Estimated by a model fitted to DFT

ML-r2SCAN+rVV10 run on Ti3SiC2 (0001)/Nb3Ge (100) interface finished: W_sep = 4.8 J m-2
ML-r2SCAN+rVV10 run on P4/mmm TiAlN2(001) [rock salt (100)] on Pm-3m ScF3(110) (remark: this method failed a lab check: work of separation) finished: W_sep = 1.19 J m-2
ML-r2SCAN+rVV10 run on Pca21 HfO2(100) on I4/mmm Ca4As2O(001) finished: W_sep = 0.93 J m-2
ML-r2SCAN+rVV10 run on SrO2 (001)/SrBi2Ta2O9 (100) interface finished: W_sep = 0.61 J m-2
ML-r2SCAN+rVV10 run on SnTe (110)/cubic ZrO2 (110) interface finished: W_sep = 0.74 J m-2
ML-r2SCAN+rVV10 run on I41/amd YSi2(001) on R-3m MoB2(10-14) finished: W_sep = 2.46 J m-2
ML-r2SCAN+rVV10 run on AuSn (10-11)/α-W (100) interface finished: W_sep = 3.74 J m-2
ML-r2SCAN+rVV10 run on NdPO4 (010)/Ga2Se3 (010) interface finished: W_sep = 0.48 J m-2